1. NiFeNb4O12 (space group Cmmm): ML-HSE high-frequency dielectric constant 5.49
2. AgCoS2 (space group R-3m): ML-r2SCAN and HSE06 high-frequency dielectric constant 9.9
3. (H3O)2HfF6 (space group P-3m1): ML-r2SCAN+rVV10 shear modulus of elasticity 13.7 GPa
4. Rb2V8O21 (space group C2/m): ML-r²SCAN average electron effective mass 1.53 m_e
5. La2GaN3 (space group C2/c), H at an interstitial site, in the growth that favours it most: ML-r2SCAN with HSE06 band edges (remark: further charges may be stable) formation energy with the Fermi level at midgap 0.57 eV
6. (010)-oriented In2Te2S surface (space group Cc): ML-r2SCAN+rVV10 specific surface energy 0.44 J/m2
7. Ni3Ge3P2Pd5Pt2 (space group P3m1): ML-r²SCAN bulk resistivity at room temperature 21.4 μΩ·cm
8. Zn2SnSe4 (space group I-4), C on Sn's site: ML-r2SCAN+rVV10 with HSE06 band edges (remark: further charges may be stable) transition level ε(0/+) measured from the VBM 0.18 eV
9. CaB2C6 (space group P6/mmm): ML-r²SCAN bulk resistivity at room temperature 13.9 μΩ·cm
10. (150)-oriented Y2AlSiO5N surface (space group C2): ML-r²SCAN VBM depth below vacuum 5.54 eV
11. BeScAlHfO6 (space group P2_1/c): ML-r²SCAN shear modulus of elasticity 105 GPa
12. CsBi2CuS4 (space group P1): ML-r2SCAN+rVV10 (remark: without LO-TO splitting) highest phonon wavenumber at q = 0 (without LO–TO splitting) 314 1/cm
13. BSiYOx glass (B:Si:Y = 49:29:22): ML-r2SCAN with HSE06's shift (remark: a learned potential made the glass; this method failed a lab check) estimated E_g (Tauc) 6.76 eV
14. film of Co (0001) on orthorhombic perovskite-structured LaScO3 (100): ML-r2SCAN+rVV10 with HSE06 band edges electron injection barrier 2.24 eV
15. (211)-oriented Ta2MoNi surface (space group P4_2/mmc): ML-r²SCAN electron work function 4.17 eV
16. SiTaAlScOx glass (Si:Ta:Al:Sc = 44:34:17:5): ML-r2SCAN+rVV10 (remark: a learned potential made the glass) elastic modulus (E) 75 GPa